Neural-network predictions for possibly hypothetical materials

ML-r²SCAN+rVV10 run on I41/amd Mo2N(101) on P-3m1 CaCd2P2(10-11), fit 3 (remark: this method failed a lab check) finished: work of separation = 2.52 J/m²
an ML model of the study of adsorption in HSE06 (starting from r²SCAN's structures) run on Cu2VC3(1 3 1) surface (C2/m) finished: HSE06 ΔE_ads(H) = -0.69 eV
ML-r²SCAN on a learned potential's paths run on Sr6HfO8 (R-3), migration of the Sr vacancy, ion charge: 2, path: the easiest finished: migration barrier Em = 1.10 eV
ML-r2SCAN run on amorphous Si62Zn38 oxide (remark: a learned potential made the glass) finished: predicted electronic band gap taking tail states into account = 3.68 eV
ML-r²SCAN+U on a learned potential's paths run on Ti4Cu2Si6Hg3O25 (P21/c), Si migration by the vacancy mechanism, charge: 3, path: the easiest finished: migration barrier Em = 2.58 eV
ML-r2SCAN run on Zn5CN2(1 0 0) surface (P4_2mc) finished: F adsorption energy (r2SCAN) = -1.06 eV
ML-r2SCAN run on KV(CO3)F (P-6c2) finished: shear modulus G = 28.3 GPa
ML-r2SCAN run on Hf2Ga on β-Ga2O3(001) finished: interfacial energy per unit area (γ_int) = -2.37 J/m²
ML-r2SCAN run on RbK2Al3F12 (R-3m) finished: average electron effective mass = 0.55 mₑ
ML-r2SCAN run on a-Al2O3 with an Al3Ba overlayer (remark: a learned potential made the glass; this method failed a lab check) finished: effective work function (EWF) = 3.32 eV
ML-HSE06 run on Cs3Tl3CaCl8 (R-3m) finished: predicted bandgap = 4.82 eV
ML-HSE06 run on K2ZnGe3O8 (P1) finished: predicted bandgap = 4.84 eV
ML-r²SCAN+rVV10 with HSE06 band edges run on Rh(111) on LiYF4(112) (scheelite structure) finished: barrier height ΦBn = 4.57 eV
ML-HSE06 run on SrLaAgSe3 (P2_1/m), V_Se (remark: further charges may be stable) finished: (+/0) thermodynamic transition level above the valence band edge = 0.96 eV
ML-r²SCAN+rVV10 with HSE06 band edges run on TiC (100) contact to 1L-SnO (remark: this method failed a lab check) finished: barrier height ΦBn = 1.59 eV
ML-r²SCAN+rVV10 run on C10H8Br2Cl2CuN2 (P2_1/c) finished: shear modulus G = 5.9 GPa
ML-HSEsol run on Sn9Zn2InSe12 (Cm) finished: predicted bandgap = 0.00 eV
ML-HSE06 + spin-orbit coupling run on ZnTe/Hg0.5Cd0.375Mg0.125S0.5625Te0.4375 interface grown on GaSb(110) (remark: this method failed a lab check) finished: valence band step from the second layer to the first layer = 0.27 eV
ML-r2SCAN run on LiZn2BO4 (P-6) finished: high-frequency dielectric constant ε∞ = 3.20
ML-r2SCAN run on O6Au (R-3m), interchange of one O atom and one Au atom, charge: 0 finished: formation energy of a pair of neighbouring anti-site defects = 2.08 eV
ML-r²SCAN+rVV10 run on Pd (111)–YOF (0001) (rhombohedral oxyfluoride structure) interface (remark: this method failed a lab check) finished: work of separation = 0.59 J/m²
ML-r²SCAN+rVV10 run on Au(001) on Li2SiO3(100) (lithium metasilicate structure) (remark: this method failed a lab check) finished: work of separation = 0.51 J/m²
ML-r²SCAN+rVV10 run on GdMgSi3(1 1 1) surface (P2/m) finished: surface energy = 0.99 J/m²
ML-r²SCAN+rVV10 run on NbSe2 contact to 1L-SnS2 finished: unrelaxed interfacial cleavage energy = 0.24 J/m²
ML-r2SCAN run on amorphous Y53Mo41Nb6 oxide (remark: a learned potential made the glass) finished: zero-frequency dielectric constant = 17.1
ML-r2SCAN run on C12H14I2N2Zn (C2/c) finished: high-frequency dielectric constant ε∞ = 3.07
ML-r2SCAN run on YTh3Zn9Cu3B2 (Amm2) finished: resistivity ρ at 300 K = 60 μΩ cm
ML-r²SCAN with HSE06's shift run on amorphous Si58Al35Y7 oxynitride with 34% N (remark: a learned potential made the glass; this method failed a lab check) finished: predicted Tauc optical gap = 5.18 eV
ML-r²SCAN+rVV10 run on Au3InPb2 (R-3m) finished: predicted bandgap = 0.00 eV
ML-r2SCAN run on Cs16VP7O32 (P1) finished: E_form = -2.31 eV atom⁻¹
ML-r2SCAN run on YIn2Ga(1 0 2) surface (P4/mmm) finished: work function = 3.88 eV
ML-r2SCAN run on amorphous (HfO2)0.788(Al2O3)0.176(Nb2O5)0.036 (remark: a learned potential made the glass) finished: zero-frequency dielectric constant = 16.8